Crystal, Space group, Case, Method, Remark, Result
"crystalline MoNi gate electrode on a-HfO2, interfacial oxygen 4.5 nm⁻²", -, -, ML-r²SCAN, a learned potential made the glass, work of separation with slabs frozen at the interface geometry 2.90 J/m²
Li7TlTe4, P4mm, Fe on Li's site, ML-r²SCAN+rVV10 with HSE06 band edges, further charges may be stable, (0/1-) level relative to the valence band maximum 2.03 eV